Estimates, from a fitted model

Columns: ML-estimated electron affinity χ [eV]; ML-estimated band-gap energy [electronvolts]; ML-estimated Debye temperature θ_D [K]; ML-estimated mean atomic volume [Å³ per atom]; ML-estimated room-temperature thermal conductivity [W/(m K)]
Zn₁.₃₃C₂O₀.₆₇ | 3.6 2.82 431 12.73 8.0
germanous oxide (GeO) | 3.7 1.97 380 15.04 6.4
cubic NaCa₂CBr₃S₂ (space group #227) | 2.3 3.68 204 26.0 0.98
Nd₂GaH₁₅C₅Cl₄ | 2.1 4.47 254 12.81 1.21
monoclinic SmKGeS₄ (space group #4) | 3.0 3.10 224 25.7 1.20